crystal; space group; case; method; result
ordered Ba2Hf0.5Ti0.5MnO6; Cc, no. 9; temperature: 300; ML-r2SCAN meta-GGA; isotopically pure average lattice thermal conductivity at room temperature (r2SCAN, BTE) 4.6 W/m-K
Sr2MnSbO5; Ima2; at 300 K; ML-r2SCAN+U; isotopically pure lattice thermal conductivity 1.88 W/m-K